BaSc2Te4 in I4122, (110) surface, from the bulk band edges by ML-DFT (r2SCAN) → ionization potential (IP) 4.66 eV
GaAsSb (25% Sb)/Hg0.25Cd0.75S0.8125Te0.1875, strained to InP (110) by ML-HSE06 with spin–orbit coupling (remark: this method failed a lab check) → valence band offset ΔEv (positive if lower in Hg0.25Cd0.75S0.8125Te0.1875) 0.94 eV